{"compound": "neodymium oxybromide (NdOBr)", "space_group": "P4/nmm", "system": "(001) facet, from the bulk band edges", "method": "ML-hybrid DFT (HSE06)", "remark": "4f levels left out", "ionization energy [eV]": 7.85}
{"compound": "Na2AlGaTe2S2", "space_group": "P312", "method": "ML-r2SCAN and r2SCAN+rVV10", "static permittivity": 10.0}
{"compound": "Ag3Bi3P4Se14", "space_group": "C2", "system": "(310) surface", "method": "ML-r2SCAN+rVV10", "ionization energy [eV]": 5.45}
{"compound": "PdCrF6", "space_group": "R-3", "method": "ML-r2SCAN+U", "hole mass [m_e]": 4.8}
{"compound": "copper gallium sulfide (CuGaS2)", "space_group": "I4/mcm", "method": "ML-DFT (r2SCAN)", "electronic permittivity": 7.53}
{"compound": "KPr(SeO4)2", "space_group": "I41/amd", "method": "ML-hybrid DFT (HSE06)", "electronic permittivity": 2.71}
{"compound": "LaCr2Se5", "space_group": "Pmmn", "system": "(011) surface", "method": "ML-DFT (r2SCAN)", "work function [eV]": 5.27}
{"compound": "HgAs2", "space_group": "P-3m1", "method": "ML-r2SCAN+rVV10", "remark": "without LO-TO splitting", "top optical phonon [cm-1]": 284}